Surrogate-model predictions

ML-predicted r2SCAN+rVV10 gives P6/mmm MgB2(10-11) on Pnma InSbS3(001) (remark: this method failed a lab check: work of separation) a work of separation per unit area of 1.16 J m⁻².
ML-predicted r2SCAN+rVV10 predicts that the Ru(10-10) (P63/mmc)/Ta2B(001) (I4/mcm) interface has a work of separation per unit area of 6 J m⁻².